Predictions of a model fitted to DFT (not first-principles results).

- orthorhombic KO(110)/rhombohedral RhF₃(011̄2) heterojunction: ML-r2SCAN+rVV10 with HSE06 band edges valence offset (film less substrate) 0.9 eV